Crystal; Space group; Functional; Elastic constant C11 [GPa]
MgTi2Be3S8; P321, trigonal; ML-r2SCAN meta-GGA; 134